Neural-network predictions for known or invented materials (not simulated directly).

When the Co3Zn–a-SiO2 interface is calculated with ML-r2SCAN (remark: a learned potential made the glass), the unrelaxed work of adhesion is 0.52 J/m².
We ran ML-r2SCAN on Cu2FeSc3O7 [R3m] and found that its compression modulus is 161 GPa.
We ran ML-r2SCAN on Ca5LaZn2Pd4 [Pmmm] and found that its estimated E_gap is 0.00 eV.
We ran ML-r2SCAN on glassy Si0.5La0.34Al0.16O1.75 (remark: a learned potential made the glass) and found that its estimated bandgap with tail states is 4.49 eV.
We ran ML-r²SCAN+rVV10 on the (021) surface of Sc2Cr3O12 [Pbcn] (from the bulk band edges) and found that its ionisation energy is 8.91 eV.
When the a-SiO2/a-HfO2 interface with Al–Ta oxide interlayer (cation ratio 50:50, total cation dose 10.9×10¹⁴ cm⁻²) is calculated with ML-r2SCAN (remark: a learned potential made the glass; this method failed a lab check; the HfO2 is largely crystalline), the Vth change is 0.065 V.
We ran ML-r2SCAN on Pb2Ga4SiO10 [P63/mmc] and found that its m_e* is 0.71 mₑ.
We ran ML-r2SCAN on LaPdIn [P-62m] and found that its E_f is -0.88 eV/atom.
We ran ML-HSE06 on Li4Zn3S5 [Pnma] and found that its estimated E_gap is 3.85 eV.
When the rhodium monoarsenide–gallium nitride (10-10) interface is calculated with ML-r2SCAN, the interface energy E_int is 1.64 J/m².
We ran ML-HSE06 on KFeS2 [C2/m] and found that its optical permittivity ε_opt is 4.59.
We ran ML-r²SCAN+rVV10, from the Fermi surface on Pd8Se [I4/mmm] and found that its average Drude plasma frequency is 3.96 eV.
We ran ML-r²SCAN+rVV10 on C22H16N2O [P1] and found that its m_e* is 6.5 mₑ.
We ran ML-r²SCAN with HSE06 band edges on Be on P's site in Cd2SnSiP4 [I-4] (remark: further charges may be stable) and found that its (0/1-) thermodynamic transition level above the valence band edge is 0.68 eV.
We ran ML-r2SCAN on Fe5Ir2Ga [Cmmm] and found that its compression modulus is 199 GPa.
When a (010)-oriented surface of Y3IrSn2 [Pnma] is calculated with ML-PBEsol, the work function Φ is 3.36 eV.